A fitted model's guesses for materials that may not exist

We ran ML-r2SCAN on a-Si0.53Al0.29Ca0.18O1.68 (remark: a learned potential made the glass) and found that its static relative permittivity εr is 6.42.
When amorphous Si32Ge43Ga9Ta16 is calculated with ML-r2SCAN (remark: a learned potential made the glass), the static relative permittivity εr is 19.7.
We ran ML-r2SCAN on amorphous zinc indium gallium oxide (In/(Zn+In+Ga) = 0.16, Ga/(Zn+In+Ga) = 0.03) (remark: a learned potential made the glass) and found that its static relative permittivity εr is 12.9.
When amorphous Ge20Se53S17Ta10 is calculated with ML-r2SCAN (remark: a learned potential made the glass), the static relative permittivity εr is 8.7.
We ran ML-r2SCAN on amorphous Al42Ba30Hf28 oxide (remark: a learned potential made the glass) and found that its static relative permittivity εr is 12.5.
When amorphous lanthanum hafnium oxynitride (La0.71Hf0.29O1.039N0.404) is calculated with ML-r2SCAN (remark: a learned potential made the glass), the static relative permittivity εr is 25.7.
We ran ML-r2SCAN on a-Hf0.55Ta0.19Zr0.16Al0.1O2.04 (remark: a learned potential made the glass) and found that its static relative permittivity εr is 18.9.
We ran ML-r2SCAN on a-Si0.62B0.29Al0.09O1.81 (remark: a learned potential made the glass) and found that its static relative permittivity εr is 3.83.
We ran ML-r2SCAN on a-In0.48Si0.36Zn0.16O1.6 (remark: a learned potential made the glass) and found that its static relative permittivity εr is 10.7.
When amorphous Si60Y19La16Ge5 oxynitride with 5% N is calculated with ML-r2SCAN (remark: a learned potential made the glass), the static relative permittivity εr is 9.9.
We ran ML-r2SCAN on a-Zr0.5Hf0.33Si0.17Ox (remark: a learned potential made the glass) and found that its static relative permittivity εr is 17.9.
When amorphous hafnium aluminum oxynitride (Hf0.57Al0.43O1.435N0.234) is calculated with ML-r2SCAN (remark: a learned potential made the glass), the static relative permittivity εr is 15.9.
We ran ML-r2SCAN on a-Se0.64Ge0.26As0.1 (remark: a learned potential made the glass) and found that its static relative permittivity εr is 8.8.
When amorphous hafnium strontium oxynitride (Hf0.79Sr0.21O1.415N0.25) is calculated with ML-r2SCAN (remark: a learned potential made the glass), the static relative permittivity εr is 18.3.
We ran ML-r2SCAN on a-Zn0.77Ga0.15W0.08O1.23 (remark: a learned potential made the glass) and found that its static relative permittivity εr is 13.5.
We ran ML-r2SCAN on a-Ta0.85Hf0.15O2.43 (remark: a learned potential made the glass) and found that its static relative permittivity εr is 18.7.